* 78SiO2·17.1B2O3·4.9Li2O glass: ML-r2SCAN with HSE06's shift (remark: a learned potential made the glass; this method failed a lab check) predicted Tauc gap energy ET 7.88 eV
* Ge–AlxGa1−xAs (x = 0.4375) heterointerface on a (001) GaAs substrate: ML-HSE06 with spin–orbit coupling (remark: this method failed a lab check) conduction band discontinuity ΔEc (positive if higher in Al0.4375Ga0.5625As) 0.29 eV
* SnF4 [I41/amd], (100) surface, from the bulk band edges: ML-HSE06 hybrid DFT ionization potential 12.06 eV
* C12H13N5O2 [No. 2]: ML-r2SCAN+rVV10 mh 8.5 m0
* YLu3O6 [No. 12]: ML-r2SCAN meta-GGA (remark: without LO-TO splitting) highest phonon wavenumber at q = 0 (without LO–TO splitting) 615 cm⁻¹
* crystalline Ta3SiN4/a-Al2O3 stack: ML-r2SCAN meta-GGA (remark: a learned potential made the glass; this method failed a lab check) eWF 4.55 eV
* monolayer WSi2N4 on Td-MoTe2: ML-r2SCAN+rVV10 unrelaxed work of separation W_sep 0.27 J m⁻²
* Ta4Ti [No. 139]: ML-r2SCAN meta-GGA rigidity modulus 53 GPa